# Machine-learning estimates for materials that may not exist

CaHfO₃ (Pnma), Ca diffusion via vacancies, ion charge: 2, path: the easiest; ML-r2SCAN on a learned potential's paths; activation energy for migration: 3.08 eV
BaCa₂InSb₃ (P1), (011) surface; ML-r2SCAN; ionisation energy: 3.75 eV
hydrogen in cobalt at 650 K; ML-r2SCAN; grain-boundary segregation free energy ΔG_seg: -0.21 eV
Cu₃In (Pm3̄m), (100) surface; ML-r2SCAN+rVV10; surface formation energy: 1.50 J/m^2
NiOsSb4 (P21), (20-3) surface; ML-r2SCAN; surface formation energy: 0.99 J/m^2
amorphous B40La33H27 at 1.773 g/cm³; ML-r2SCAN+rVV10 (remark: a learned potential made the glass); formation energy: -0.46 eV per atom
bilayer MnBr₂; ML-r2SCAN+rVV10 (remark: this method failed a lab check); interlayer separation energy: 0.195 J/m^2
CuNiS2 (C2/m); ML-r2SCAN; bulk modulus B_0: 83 GPa